Machine-learning estimates, not calculations

Crystal	Method	Remark	Work per unit area to separate the interface into two free surfaces [J m⁻²]
BP(110) with a Ni$_{2}$B(110) overlayer	ML-r2SCAN+rVV10	this method failed a lab check: work of separation	3.11
TaTe$_{2}$(20-1) with a V$_{3}$Ge(111) overlayer	ML-r2SCAN+rVV10	-	2.23